ML estimates (not calculations).

With ML-r2SCAN and HSE06, we obtain for Y7Al8ThO24 (space group Ama2, #40) a static dielectric constant κ of 19.

With ML-r2SCAN and PBEsol+U, we obtain for scandium monosilicate (space group P21/c, #14) a static dielectric constant κ of 14.